{"compound": "TiVInC", "space_group": "P-3m1", "method": "ML-r²SCAN, quasi-harmonic to first order", "mean linear thermal expansion at 300 K by r2SCAN [10⁻⁶/K]": 8}
{"compound": "Ti4Co7Si7Ni3", "space_group": "P3m1", "method": "ML-DFT-r2SCAN", "mean linear thermal expansion at 300 K [ppm/K]": 9}
{"compound": "Ag4Se (silver selenide)", "space_group": "Cmcm", "method": "ML-r²SCAN, quasi-harmonic to first order", "mean linear thermal expansion at 300 K by r2SCAN [10⁻⁶/K]": 25}
{"compound": "BeSnAs2 (beryllium tin arsenide)", "space_group": "I-42d", "method": "ML-r²SCAN+rVV10", "mean linear thermal expansion at 300 K [ppm/K]": 6}
{"compound": "Mg2CdRh6O12 (magnesium cadmium rhodium oxide)", "space_group": "P21", "method": "ML-r²SCAN, quasi-harmonic to first order", "mean linear thermal expansion at 300 K by r2SCAN [10⁻⁶/K]": 6}
{"compound": "HoBO3", "space_group": "R-3c", "method": "ML-r²SCAN, quasi-harmonic to first order", "mean linear thermal expansion at 300 K by r2SCAN [10⁻⁶/K]": 3}
{"compound": "Ba2Al2Se5 (barium aluminum selenide)", "space_group": "Aea2", "method": "ML-r²SCAN, quasi-harmonic to first order", "mean linear thermal expansion at 300 K by r2SCAN [10⁻⁶/K]": 16}
{"compound": "Pd3Si (palladium silicide)", "space_group": "Pm-3m", "method": "ML-DFT-r2SCAN", "mean linear thermal expansion at 300 K [ppm/K]": 14}
{"compound": "Ca2GeO4", "space_group": "Cm", "method": "ML-r²SCAN, quasi-harmonic to first order", "mean linear thermal expansion at 300 K by r2SCAN [10⁻⁶/K]": 10}
{"compound": "AgHfVO5 (silver hafnium vanadium oxide)", "space_group": "C2/c", "method": "ML-DFT-r2SCAN", "mean linear thermal expansion at 300 K [ppm/K]": 5}
{"compound": "Fe8AgGe5Pt6", "space_group": "Pm-3m", "method": "ML-DFT-r2SCAN", "mean linear thermal expansion at 300 K [ppm/K]": 15}
{"compound": "GeV3O9", "space_group": "C2/c", "method": "ML-r²SCAN+rVV10", "mean linear thermal expansion at 300 K [ppm/K]": 6}
{"compound": "Th2NiC (thorium nickel carbide)", "space_group": "Cmcm", "method": "ML-r²SCAN, quasi-harmonic to first order", "mean linear thermal expansion at 300 K by r2SCAN [10⁻⁶/K]": 8}
{"compound": "Sc8NbCo2Ge8 (scandium niobium cobalt germanide)", "space_group": "Cm", "method": "ML-DFT-r2SCAN", "mean linear thermal expansion at 300 K [ppm/K]": 11}
{"compound": "Cu3Co intermetallic", "space_group": "I4/mmm", "method": "ML-DFT-r2SCAN", "mean linear thermal expansion at 300 K [ppm/K]": 14}
{"compound": "Be3Hg2Si5As10", "space_group": "I-4", "method": "ML-r²SCAN+rVV10, quasi-harmonic to first order", "mean linear thermal expansion at 300 K by r2SCAN [10⁻⁶/K]": 6}
{"compound": "ScAl8Tl4Ga3O24", "space_group": "Pmn21", "method": "ML-r²SCAN, quasi-harmonic to first order", "mean linear thermal expansion at 300 K by r2SCAN [10⁻⁶/K]": 7}
{"compound": "Ru5Si3", "space_group": "P63/mcm", "method": "ML-r²SCAN, quasi-harmonic to first order", "mean linear thermal expansion at 300 K by r2SCAN [10⁻⁶/K]": 8}
{"compound": "B3IrO6", "space_group": "Ia-3", "method": "ML-DFT-r2SCAN", "mean linear thermal expansion at 300 K [ppm/K]": 5}
{"compound": "MgScCuNi9 intermetallic", "space_group": "I-4", "method": "ML-r²SCAN, quasi-harmonic to first order", "mean linear thermal expansion at 300 K by r2SCAN [10⁻⁶/K]": 12}
{"compound": "Nd2NiIn intermetallic", "space_group": "Cmcm", "method": "ML-DFT-r2SCAN", "mean linear thermal expansion at 300 K [ppm/K]": 13}
{"compound": "CuHgPS4", "space_group": "Pna21", "method": "ML-r²SCAN+rVV10", "mean linear thermal expansion at 300 K [ppm/K]": 12}
{"compound": "Hg3B2As2S9", "space_group": "P1", "method": "ML-r²SCAN+rVV10, quasi-harmonic to first order", "mean linear thermal expansion at 300 K by r2SCAN [10⁻⁶/K]": 12}
{"compound": "TiMn8Si4B3", "space_group": "P4mm", "method": "ML-DFT-r2SCAN", "mean linear thermal expansion at 300 K [ppm/K]": 10}